Task: estimate the ML-r²SCAN+rVV10 result for the (110) HgCd2S3 surface [Cmc21, No. 36] (from the bulk band edges).
Answer: ionization potential 6.09 eV